A Bi-on-Se substitution (Bi_Se) in CdAg2SiSe2S2 (space group C2) was studied in an ML model of the study of a defect (r²SCAN, against HSE06's band edges) (remark: further charges may be stable), where its defect formation energy at mid-gap under the most favorable growth conditions equals 1.92 eV.
A Mg interstitial (Mg_i) in Mg3O9S2 (space group P2_1/m) (in the growth environment that most promotes this defect) was studied in ML-r²SCAN with HSE06 band edges (remark: further charges may be stable), where its E_form (E_F at midgap) equals 3.40 eV.
Within an ML model of the study of a defect (r²SCAN, against HSE06's band edges), interstitial F in PdSi64 (space group P-43m) (remark: further charges may be stable) is found to have a defect formation energy at mid-gap under the most favorable growth conditions of 2.07 eV.
A Pm-on-Mg substitution (Pm_Mg) in Hf2MgO5 (space group Cmcm) (in the growth environment that most promotes this defect) was studied in ML-r²SCAN with HSE06 band edges (remark: further charges may be stable), where its E_form (E_F at midgap) equals -0.54 eV.
Within ML-r²SCAN with HSE06 band edges, an O interstitial (O_i) in Hf2La2O7 (space group C2/m) (in the growth environment that most promotes this defect) (remark: further charges may be stable) is found to have an E_form (E_F at midgap) of 0.91 eV.
Cu on Zn's site in ZnWO3 (space group R3c) was studied in an ML model of the study of a defect (r²SCAN, against HSE06's band edges) (remark: further charges may be stable), where its defect formation energy at mid-gap under the most favorable growth conditions equals 0.36 eV.
Within an ML model of the study of a defect (r²SCAN+rVV10, against HSE06's band edges), O on Sr's site in SrBe11As2P6 (space group C2/c) (remark: further charges may be stable) is found to have a defect formation energy at mid-gap under the most favorable growth conditions of 2.39 eV.
A F-on-S substitution (F_S) in La2Se2S (space group Ibam) was studied in an ML model of the study of a defect (r²SCAN+rVV10, against HSE06's band edges, with one trapped carrier's self-interaction removed) (remark: further charges may be stable), where its defect formation energy at mid-gap under the most favorable growth conditions equals -0.21 eV.
A Ba-on-K substitution (Ba_K) in NbKO2 (space group P-62m) was studied in an ML model of the study of a defect (r²SCAN, against HSE06's band edges) (remark: further charges may be stable), where its defect formation energy at mid-gap under the most favorable growth conditions equals 1.45 eV.
Within ML-r²SCAN with HSE06 band edges, Co on In's site in InP (space group F-43m) (in the growth that favours it most) (remark: further charges may be stable) is found to have an E_form (E_F at midgap) of 1.68 eV.
Within ML-r²SCAN with HSE06 band edges, a F-on-O substitution (F_O) in ZnAl2HNO3 (space group P-1) (in the growth environment that most promotes this defect) (remark: further charges may be stable) is found to have an E_form (E_F at midgap) of 0.63 eV.
Interstitial H in BiPO4 (space group P-1) (in the growth that favours it most) was studied in ML-r²SCAN+rVV10 with HSE06 band edges (remark: further charges may be stable), where its E_form (E_F at midgap) equals 0.71 eV.